At the ML-r2SCAN+rVV10 with HSE06 band edges level, rhombohedral Bi2Te3 (0001)/tetragonal ZrO2 (001) shows a ΔEv (Bi2Te3 relative to ZrO2) of 3.28 eV.
According to ML-r2SCAN+rVV10 with HSE06 band edges, cubic Li2S (111)/cubic BaSnO3 (110) has a ΔEv (Li2S relative to BaSnO3) of 2.05 eV.
At the ML-r2SCAN+rVV10 with HSE06 band edges level, orthorhombic CdP2 (100)/trigonal La2O2S (0001), fit 2 shows a ΔEv (CdP2 relative to La2O2S) of 1.43 eV.
At the ML-r2SCAN+rVV10 with HSE06 band edges level, cubic BaZrO3 (100)/rhombohedral AgInO2 (01-12) shows a ΔEv (BaZrO3 relative to AgInO2) of -0.89 eV.
At the ML-r2SCAN+rVV10 with HSE06 band edges level, tetragonal PbTiO3 (100)/tetragonal Ag2ZnSnS4 (001) shows a ΔEv (PbTiO3 relative to Ag2ZnSnS4) of -0.52 eV.
According to ML-r2SCAN+rVV10 with HSE06 band edges, cubic NaI (100)/tetragonal Ba3TiS5 (001) has a ΔEv (NaI relative to Ba3TiS5) of -1.69 eV.
According to ML-r2SCAN+rVV10 with HSE06 band edges, orthorhombic CaMnO3 (001)/cubic RuSi (110) has a ΔEv (CaMnO3 relative to RuSi) of -2.19 eV.
At the ML-r2SCAN+rVV10 with HSE06 band edges level, orthorhombic Ta3N5 (110)/orthorhombic Ag2GeS3 (010) shows a ΔEv (Ta3N5 relative to Ag2GeS3) of -0.82 eV.
According to ML-r2SCAN+rVV10 with HSE06 band edges, orthorhombic Ca2Ge (001)/tetragonal Ga2AsP (001) [zincblende (100)] has a ΔEv (Ca2Ge relative to Ga2AsP) of 0.63 eV.
According to ML-r2SCAN+rVV10 with HSE06 band edges, cubic SiGe (110)/hexagonal WSe2 (0001) has a ΔEv (SiGe relative to WSe2) of 0.22 eV.
According to ML-r2SCAN+rVV10 with HSE06 band edges, P63/mmc BN(0001) on P-3m1 BaMg2Bi2(10-11) has a ΔEv (BN relative to BaMg2Bi2) of -3.82 eV.
At the ML-r2SCAN+rVV10 with HSE06 band edges level, Cmcm NaAlF4(010) on P-421m BaS3(100), fit 2 shows a ΔEv (NaAlF4 relative to BaS3) of -4.70 eV.
According to ML-r2SCAN+rVV10 with HSE06 band edges, rhombohedral Sr3P2O8 (01-12)/monoclinic As2Se3 (010) has a ΔEv (Sr3P2O8 relative to As2Se3) of -1.87 eV.
At the ML-r2SCAN+rVV10 with HSE06 band edges level, hexagonal Na3As (0001)/rhombohedral Bi2Te2S (0001) shows a ΔEv (Na3As relative to Bi2Te2S) of 0.93 eV.
According to ML-r2SCAN+rVV10 with HSE06 band edges, cubic C (100)/tetragonal CaMoO4 (001) has a ΔEv (C relative to CaMoO4) of 3.06 eV.
According to ML-r2SCAN+rVV10 with HSE06 band edges, trigonal GeO2 (10-11)/trigonal CaZn2As2 (10-11) has a ΔEv (GeO2 relative to CaZn2As2) of -4.18 eV.
At the ML-r2SCAN+rVV10 with HSE06 band edges level, cubic PbSe (100)/cubic GaN (110) shows a ΔEv (PbSe relative to GaN) of 1.58 eV.
At the ML-r2SCAN+rVV10 with HSE06 band edges level, tetragonal AgAlSe2 (103)/trigonal SnS2 (0001) shows a ΔEv (AgAlSe2 relative to SnS2) of 1.01 eV.
At the ML-r2SCAN+rVV10 with HSE06 band edges level, hexagonal BN (0001)/cubic Cu2O (111) shows a ΔEv (BN relative to Cu2O) of -1.94 eV.
At the ML-r2SCAN+rVV10 with HSE06 band edges level, cubic ZnAl2S4 (100)/cubic Si (111), fit 2 shows a ΔEv (ZnAl2S4 relative to Si) of -1.86 eV.
At the ML-r2SCAN+rVV10 with HSE06 band edges level, cubic Ar (100)/tetragonal CuPN2 (100) shows a ΔEv (Ar relative to CuPN2) of -5.26 eV.
According to ML-r2SCAN+rVV10 with HSE06 band edges, SiO2 (100) [I-42d]/cubic ThO2 (110), fit 3 has a ΔEv (SiO2 relative to ThO2) of -1.15 eV.
According to ML-r2SCAN+rVV10 with HSE06 band edges, trigonal HfS2 (0001)/orthorhombic MoO3 (100) has a ΔEv (HfS2 relative to MoO3) of 2.50 eV.
According to ML-r2SCAN+rVV10 with HSE06 band edges, cubic K2Te (110)/hexagonal MoTe2 (0001) has a ΔEv (K2Te relative to MoTe2) of 0.03 eV.
According to ML-r2SCAN+rVV10 with HSE06 band edges, orthorhombic BaCu2Se2 (101)/cubic Si (111) has a ΔEv (BaCu2Se2 relative to Si) of -0.35 eV.
According to ML-r2SCAN+rVV10 with HSE06 band edges, cubic ZnTe (111)A/trigonal SnSe2 (0001) has a ΔEv (ZnTe relative to SnSe2) of 1.05 eV.
According to ML-r2SCAN+rVV10 with HSE06 band edges, trigonal GaPO4 (10-10)/monoclinic Ag2SiS3 (001) has a ΔEv (GaPO4 relative to Ag2SiS3) of -4.28 eV.
According to ML-r2SCAN+rVV10 with HSE06 band edges, monoclinic Ga2Se3 (010)/rhombohedral Al2O3 (01-12), fit 2 has a ΔEv (Ga2Se3 relative to Al2O3) of 3.18 eV.
According to ML-r2SCAN+rVV10 with HSE06 band edges, orthorhombic ZrO2 (110)/tetragonal HgI2 (001) has a ΔEv (ZrO2 relative to HgI2) of -0.62 eV.
According to ML-r2SCAN+rVV10 with HSE06 band edges, monoclinic ZnWO4 (010)/rhombohedral Al2O3 (01-12), fit 2 has a ΔEv (ZnWO4 relative to Al2O3) of -0.86 eV.
According to ML-r2SCAN+rVV10 with HSE06 band edges, I41/amd ZrSiO4(100) on R-3m YOF(0001) has a ΔEv (ZrSiO4 relative to YOF) of -0.71 eV.
At the ML-r2SCAN+rVV10 with HSE06 band edges level, tetragonal SnO2 (110)/tetragonal Ba3TiS5 (001) shows a ΔEv (SnO2 relative to Ba3TiS5) of -2.73 eV.